A fitted model's guesses for possibly hypothetical materials:

ML-hybrid DFT (HSE06) run on tetragonal Zn3Mg5Se16 (P-4) finished: estimated electronic band gap = 2.26 eV
ML-r²SCAN+rVV10 with HSE06 band edges run on hexagonal Os (0001)/hexagonal CrSi2 (10-10) contact (remark: this method failed a lab check) finished: n-SBH = 1.17 eV
ML-r²SCAN with HSE06 band edges run on orthorhombic ScGdO3 (Ibca), O_i center, in the growth that favours it most (remark: further charges may be stable) finished: energy of defect formation with the Fermi level at the gap centre = 0.22 eV
ML-DFT (r2SCAN) run on cubic Co (Im-3m), dilute-limit Ag incorporation finished: dissolution energy from the elemental solute = 1.80 eV
ML-DFT (r2SCAN) run on amorphous Ta40Sr38Hf22 oxide (remark: a learned potential made the glass) finished: DC dielectric constant = 15.3
ML-r²SCAN+rVV10 run on germanium hafnium oxynitride glass (Ge0.8Hf0.2O0.959N0.694) (remark: a learned potential made the glass) finished: E_form = -1.45 eV atom⁻¹
ML-DFT (r2SCAN) run on rhombohedral YHf3O (R3) finished: bulk modulus K = 114 GPa
ML-DFT (r2SCAN) run on monoclinic La3CTe2 (C2/c), (111) slab finished: work function = 2.73 eV
ML-r²SCAN+rVV10 with HSE06 band edges run on Bi (0001) on top of Y2Si2O7 (111) (thortveitite structure) finished: n-SBH = 3.00 eV
ML-DFT (r2SCAN) run on orthorhombic Ir3TiMg2 (Cmmm) finished: electrical resistivity at 300 K = 4.7 micro-ohm cm
an ML model of a dielectric-dependent hybrid + spin-orbit coupling run on AgTa0.25Nb0.75O3/BaSn0.5Ge0.5O3 heterostructure, strained to CaZrO3 (001) (remark: this method failed a lab check) finished: valence band offset of AgTa0.25Nb0.75O3 with respect to BaSn0.5Ge0.5O3 = 0.82 eV
ML-DFT (r2SCAN) run on largely disordered CrHf gate electrode on amorphous HfO2 (remark: a learned potential made the glass) finished: unrelaxed W_sep = 4.16 J/m²
ML-r²SCAN with HSE06 band edges run on tetragonal ZnCdHg2S4 (I-42m), La_Hg center (remark: further charges may be stable) finished: (0/1+) donor level above the valence band = 1.36 eV
ML-DFT (r2SCAN) run on tetragonal Rh3Ni25Co2Al30 (P4/mmm) finished: shear modulus μ = 88 GPa
ML-r²SCANh run on Cs6Al5AgTe6S11 (C2/c) (remark: without LO-TO splitting) finished: ω_max(Γ) = 526 cm-1
ML-DFT (r2SCAN) run on orthorhombic NiCu2O3 (Aem2) finished: ε_elec from r2SCAN = 7.51